Neural-network predictions (not first-principles results)

ML-r2SCAN gives HfPdCu (I4mm, No. 107) a Debye temperature θ$_D$ of 299 K.
ML-r2SCAN predicts that Cs$_2$CaFe(CN)$_6$ (P2$_1$/c, No. 14) has a Debye temperature θ$_D$ of 250 K.